Estimates, from a fitted model

# ML-estimated enthalpy of formation ΔH_f [eV/atom]; ML-estimated coefficient of linear thermal expansion [10⁻⁶/K]; ML-estimated Debye temperature θ_D [kelvin]; ML-estimated highest zone-center phonon frequency [cm^-1]; ML-estimated shear modulus [GPa]
AgLaF₄ = -3.31 18.4 280 410 25.4
RbN₁₀ = 0.37 38.8 225 2200 7.7
SrBa2 = -0.04 20.8 120 99 5.7
Rb3Hf2Ti2Re3O20 = -2.51 8.6 320 1000 42.1
Mg₂₄Ca₅ = -0.06 21.6 380 290 20.6
Cd₂C₂S₃I₄ = -0.19 21.3 133 1000 7.5
Y₂Se₃O₈ = -2.15 17.7 286 850 20.5
Ti4FeH8 = -0.46 13.3 618 1400 61